Estimates from a network trained on simulations:

ML-r2SCAN+rVV10 with HSE06 band edges gives Ir(111) on Ta3N5(110) (pseudobrookite structure) a Schottky barrier to the conduction band of 0.78 eV.
ML-r2SCAN+rVV10 with HSE06 band edges predicts that Ir(001) on LiNbO3(11−20) (lithium niobate structure) has a Schottky barrier to the conduction band of 1.47 eV.